compound; space group; theory; R(633 nm) [%]
La4SiBiS2; P2/m; ML-r2SCAN+rVV10; 30.8